| Formula | Space group | System | Functional | Result |
|---|---|---|---|---|
| NdTa<sub>7</sub>O<sub>19</sub> | No. 188 | - | ML-r²SCAN | mean linear thermal expansion at 300 K 5 ppm/K |
| Rb<sub>3</sub>Cu<sub>4</sub>As<sub>4</sub> | No. 12 | (111) slab | ML-r²SCAN | work function 3.0 eV |